Machine-learning estimates, not calculations

Pm-3m Ni3Si(100) on Fd-3m MgIn2S4(100) by ML-estimated r2SCAN+rVV10 (remark: this method failed a lab check: work of separation) → separation work 2.51 J m⁻²
rock-salt NbN(100)/tetragonal MoSi2(110) junction by ML-estimated r2SCAN+rVV10 → separation work 2.63 J m⁻²